Machine-learning estimates, not calculations

At the estimated r2SCAN+rVV10 level, Pm-3m AuZn(110) on I-4 Ni3P(110) shows a work of interfacial separation of 2.4 J m⁻².
At the estimated r2SCAN+rVV10 level, hexagonal PtSn (10-11) deposited on D0a TaNi<sub>3</sub> (010) shows a work of interfacial separation of 3.9 J m⁻².
According to estimated r2SCAN+rVV10, tetragonal BaNb<sub>7</sub>O<sub>9</sub> (001) deposited on B2 TbMg (100) has a work of interfacial separation of 2.5 J m⁻².
At the estimated r2SCAN+rVV10 level, TiSi<sub>2</sub> (001) (Fddd) deposited on C15 ScNi<sub>2</sub> (111) shows a work of interfacial separation of 5 J m⁻².
According to estimated r2SCAN+rVV10, P-3m1 TiSe2(0001) on C2/m Nb6C5(11-1) has a work of interfacial separation of 1.9 J m⁻².
According to estimated r2SCAN+rVV10, R-3 Mo3Te4(01-12) on Pmn21 AgCd2GaS4(100) (remark: this method failed a lab check: work of separation) has a work of interfacial separation of 0.4 J m⁻².
According to estimated r2SCAN+rVV10, hexagonal LiPd (0001) deposited on orthorhombic Mo<sub>2</sub>C (111) has a work of interfacial separation of 3.2 J m⁻².
At the estimated r2SCAN+rVV10 level, fcc Al (110) deposited on hexagonal TaS<sub>2</sub> (0001) shows a work of interfacial separation of 1.5 J m⁻².
At the estimated r2SCAN+rVV10 level, trigonal TiSe<sub>2</sub> (0001) deposited on tetragonal MoSi<sub>2</sub> (101) shows a work of interfacial separation of 0.9 J m⁻².
According to estimated r2SCAN+rVV10, Cmcm ZrSi2(010) on Pm-3m TiRe(110) has a work of interfacial separation of 5.2 J m⁻².
At the estimated r2SCAN+rVV10 level, hexagonal Ru (0001) deposited on ε-ZnO<sub>2</sub>H<sub>2</sub> (010) (remark: this method failed a lab check: work of separation) shows a work of interfacial separation of 1.7 J m⁻².
According to estimated r2SCAN+rVV10, AlB2-type ThNi<sub>2</sub> (10-10) deposited on β-ZrMo<sub>2</sub>O<sub>8</sub> (001) (remark: this method failed a lab check: work of separation) has a work of interfacial separation of 2.8 J m⁻².